Surrogate-model predictions

[ML-HSE06] β-gallium sesquioxide, arsenic–sodium defect pair (AsO–NaGa) (remark: shallow levels aren't counted): trap level Et − Ev (+3/+1) = 2.08 eV
[estimated r2SCAN] TiN (Fm-3m), K migration by the vacancy mechanism, rock-salt, on N's site, paired with a vacancy of N: migration barrier = 3.25 eV
[estimated HSE06] α-aluminum(III) oxide (R-3c), tungsten–zinc defect pair (WAl–ZnAl) (remark: shallow levels aren't counted): trap depth Ec − Et (+1/0) = 4.22 eV
[surrogate HSE06] HfSiO4 (I41/amd), Cd on Hf's site next to Nb on Hf's site: pair binding energy for neutral defects (energy cost of separating the pair) = 3.39 eV